Machine-learning estimates, not calculations

At the ML-predicted r2SCAN+rVV10 level, Cu(111) on Li2CO3(001) (zabuyelite structure) (remark: this method failed a lab check: a work of adhesion's change between two substrates) shows a work of separation (WoS) of 0.4 J/m².

According to ML-predicted r2SCAN+rVV10, a film of InI(111) on CaF₂(111) has a work of interfacial separation of 0.3 J/m².

At the ML-predicted r2SCAN+rVV10 level, a film of GaS(0001) on InS(101) shows a work of interfacial separation of 0.3 J/m².

At the ML-predicted r2SCAN+rVV10 level, a film of Ti₃InN(100) on BP(110) (remark: this method failed a lab check: work of separation) shows a work of interfacial separation of 2.8 J/m².